{"formula": "Ba6 Cu2 O16 Pb1 Sn7", "sg": "P1", "xc": "ML-r2SCAN+U", "mean electron effective mass [electron masses]": 1.0}